All values below are estimates from a machine-learned model of what the named method would give, not calculations or measurements. Some random noise has been added.

Question: For one O atom in an interstitial position located at the SiGe(001)/Y3Si5 boundary (remark: an idealized interface), what is the interface segregation energy in surrogate r2SCAN? Answer: -1.0 eV.
What does surrogate HSE06 give for the pairing energy (isolated neutral defects minus neutral pair, positive if bound) of the first-neighbour pair formed by P at a site normally held by O and Se on the O sublattice in anatase TiO2? 1.2 eV.
Evaluating the energy of segregation (dopant at the optimal interface site minus dopant in the semiconductor) for the Te_Ge substitutional defect at the Y3Si5/Ge(110) interface (remark: an idealized interface) with surrogate r2SCAN gives -3.3 eV.
At the surrogate r2SCAN level, the interface segregation energy for a single N atom replacing Si at the Ru/SiGe(001) interface (remark: an idealized interface) is -1.61 eV.
The predicted neutral-pair binding energy for interstitial Ag directly beside the Au interstitial in Si3N4 (P63/m), using surrogate HSE06, is 2.75 eV.
Within surrogate HSE06, the complex binding energy (sum of the two neutral formation energies minus that of the neutral pair) for an interstitial Mo atom as a nearest neighbour of a single Ni interstitial in tetragonal SrTiO3 comes to about 0.5 eV.
For a system consisting of an extra Pt atom between lattice sites located at the Si(111)/W (bcc) boundary (remark: an idealized interface), the surrogate r2SCAN bulk-to-interface transfer energy (dopant energy at the best interface site minus that in the semiconductor) is -2.3 eV.
Next is the Pd(111)-on-C-ended WC(0001) (tungsten carbide structure) interface carrying 11.4 atoms of S per square nanometre (remark: this method has passed no lab check, and failed one on pairs that react), where surrogate r2SCAN+rVV10 puts the work of separation (relaxed, with the impurity staying on whichever surface gives the lower energy) at 1.6 J/m2.
